Approximate values: calculated results with some random noise added.

Note on an interstitial chlorine atom at the interface of In0.25Ga0.75As grown on (001)-oriented GaAs (1.56×10¹⁴ per cm²): interfacial interstitial energy relative to the main interface site with approximate DFT-HSE06 is about 0.03 eV.
The approximate DFT-HSE06 result for the pairing energy for neutral pair from neutral constituents (energy cost of separating the pair) of Ga_In-N_O in bixbyite In2O3 is about 0.36 eV.
According to approximate r²SCAN+rVV10 with HSE06 band edges, the Schottky barrier Φ_n for Cu3Au-type HfIr3(111) on a hexagonal Sc2O2S(0001) substrate (remark: this method failed a lab check: a barrier's change between two metals on one substrate) equals 1.28 eV.
Here the E_mig for 3D diffusion for V_O-mediated S_O diffusion in bixbyite Y2O3 (Ia-3, q=+2) is given by approximate DFT-HSE06 as 2.57 eV.
